These notes report only estimates from a machine-learned model of what the named methods would give, not calculations or measurements. Some random noise has been added.

The table lists the surrogate HSE06 Eb (neutral pair from neutral constituents, energy released on pairing) for Te on Ge's site next to interstitial Mn in diamond-cubic Ge (Fd-3m) as about 0.6 eV.
In surrogate r²SCAN, the interfacial work of separation (both surfaces relaxed, impurity retained by the one that binds it more strongly) associated with the interface between Pt (001) and Re-terminated ReB2 (0001) containing O at a coverage of 0.18 ML (remark: not checked against measurements) is 4.0 J/m2.
We consider Ta on Si's site next to interstitial F in diamond cubic Si (Fd-3m), for which the surrogate HSE06 association energy (neutral pair from neutral constituents, energy released on pairing) is 2.4 eV.
Next is H occupying one Se site and Fe occupying one Mo site side by side in single-layer MoSe2, where surrogate HSE06 puts the neutral-pair binding energy at 1.4 eV.
Checked the surrogate HSE06 association energy (isolated defects minus complex) for neutral pair from neutral constituents for interstitial Pt paired with interstitial Ag in zinc-blende cadmium(II) telluride (#216) and got 1.0 eV.
In the surrogate HSE06 description of Sr_{Ca}–Sc_{i} in fluorite calcium difluoride, the binding energy (> 0 is attractive) for neutral pair from neutral constituents is 1.1 eV.
For Al3Sc (111) on PtCoO2 (01-12) with O at 10.8 atoms per nm² trapped beneath the film (remark: not checked against measurements), we find the surrogate r²SCAN work of separation (relaxed separated slabs minus the joined interface, per unit area, with the impurity on its preferred side) to be 1.63 J/m2.
